Estimated by a model fitted to DFT

Calculations on Pnma PdGe(011) on Pm-3m HoMg(100) with estimated r²SCAN+rVV10 yield a work of interfacial separation of 3.13 J m⁻².

Calculations on Hf(0001) on HfSi2(111) (C49 structure) with estimated r²SCAN+rVV10 (remark: this method has passed no lab check, and failed one on pairs that react) yield a work of separation (WoS) of 4.14 J m⁻².